Estimates, from a fitted model

For each compound: ML-estimated average volume per atom [Å³]; ML-estimated compression modulus [GPa]; ML-estimated melting temperature T_m [K]; ML-estimated Debye temperature Θ_D [K]; ML-estimated formation enthalpy [eV/atom]
La3Cu9(OH)19Br8 | 12.7, 40, 859, 296, -1.32
Cs2SnHgSe4 | 34, 17, 964, 126, -0.86
Pr2ZrB2O8 | 12.1, 140, 1965, 489, -3.47
KH3Sn | 19.4, 11, 449, 205, -0.09
ScIr3Pd2 | 15.1, 230, 2010, 314, -0.47
ZrNb2H4 | 9.7, 150, 1510, 458, -0.43
Cs2PdN2Cl2O4 | 22, 14, 590, 150, -0.95
Y3Mn4ZnSb3O6 | 16.9, 76, 1591, 285, -2.05